# Learned estimates of DFT results for possibly hypothetical materials (not calculations)

Task: estimate the ML-r2SCAN result for cubic Co3HgSe4 in P-43m.
Answer: dE_g/dP -31 meV/GPa

Task: estimate the ML-r2SCAN result for orthorhombic BiCaCoO4 in Cmcm.
Answer: dE_g/dP -20 meV/GPa

Task: estimate the ML-r2SCAN+U result for trigonal F6GaInV in P312.
Answer: dE_g/dP 36 meV/GPa

Task: estimate the ML-r2SCAN+rVV10 result for TlCd2(SO3)Cl3 in Cmc21.
Answer: dE_g/dP -21 meV/GPa

Q: What does ML-r2SCAN give for BaCa3S4 in P63mc?
A: The dE_g/dP is -37 meV/GPa.

Task: estimate the ML-r2SCAN result for monoclinic AsCsO3Sr in P21/c.
Answer: dE_g/dP 0 meV/GPa

Task: estimate the ML-r2SCAN+rVV10 result for monoclinic Ba5In4Se7Te4 in P21.
Answer: dE_g/dP 7 meV/GPa

Q: What does ML-r2SCAN+U give for CaMn(AsO4)2 in C2/m?
A: The dE_g/dP is 34 meV/GPa.

Task: estimate the ML-r2SCAN+rVV10 result for CuS2O5 in C2/c.
Answer: dE_g/dP -11 meV/GPa

Task: estimate the ML-r2SCAN+U result for trigonal CuInMn2O4 in P-3m1.
Answer: dE_g/dP 16 meV/GPa

Task: estimate the ML-r2SCAN+rVV10 result for triclinic O2P in P-1.
Answer: dE_g/dP -60 meV/GPa

Task: estimate the ML-r2SCAN+U result for triclinic CrHfO9ScTi2 in P-1.
Answer: dE_g/dP -7 meV/GPa

Q: What does ML-r2SCAN give for trigonal potassium hexafluoroplatinate in P321?
A: The dE_g/dP is 5 meV/GPa.

Q: What does ML-r2SCAN give for Mg2ZrTe4 in Pnma?
A: The dE_g/dP is -34 meV/GPa.

Task: estimate the ML-r2SCAN+rVV10 result for N20H28S4 in P-1.
Answer: dE_g/dP -28 meV/GPa

Task: estimate the ML-r2SCAN result for monoclinic BiHO5S in P21/c.
Answer: dE_g/dP 31 meV/GPa

Q: What does ML-r2SCAN+rVV10 give for orthorhombic BrN4OSeTc in Cmcm?
A: The dE_g/dP is -72 meV/GPa.

Q: What does ML-r2SCAN+U give for PbMgMnF6 in P-31c?
A: The dE_g/dP is -16 meV/GPa.

Q: What does ML-r2SCAN+rVV10 give for triclinic BeNb2SiTe4 in P-1?
A: The dE_g/dP is -23 meV/GPa.

Task: estimate the ML-r2SCAN+rVV10 result for triclinic Ag5BaO9 in P1.
Answer: dE_g/dP -11 meV/GPa

Task: estimate the ML-r2SCAN result for triclinic AgF6Ru in P-1.
Answer: dE_g/dP -32 meV/GPa

Q: What does ML-r2SCAN give for AgAlF5 in Immm?
A: The dE_g/dP is 4 meV/GPa.

Task: estimate the ML-r2SCAN result for trigonal lanthanum oxyselenide in P-3m1.
Answer: dE_g/dP 17 meV/GPa

Task: estimate the ML-r2SCAN+U result for orthorhombic AlMnO4V in Imma.
Answer: dE_g/dP -9 meV/GPa

Q: What does ML-r2SCAN give for Sr4Tb2Sm2GeP2O17 in R-3 (remark: 4f levels left out)?
A: The dE_g/dP is 43 meV/GPa.

Task: estimate the ML-r2SCAN result for monoclinic AgF4NO in P21/c.
Answer: dE_g/dP -39 meV/GPa

Q: What does ML-r2SCAN give for Y2ZnCS2 in P-1?
A: The dE_g/dP is -33 meV/GPa.

Q: What does ML-r2SCAN+rVV10 give for monoclinic CH2OF in P21?
A: The dE_g/dP is 21 meV/GPa.

Task: estimate the ML-r2SCAN result for tetragonal AgGdKO5Ta in P4/nmm.
Answer: dE_g/dP -6 meV/GPa

Q: What does ML-r2SCAN+U give for triclinic cerium ultraphosphate in P1?
A: The dE_g/dP is 7 meV/GPa.

Task: estimate the ML-r2SCAN+rVV10 result for tetragonal BaSrTe2 in P4/mmm.
Answer: dE_g/dP -60 meV/GPa

Q: What does ML-r2SCAN give for cotunnite-type barium dihydride?
A: The dE_g/dP is -13 meV/GPa.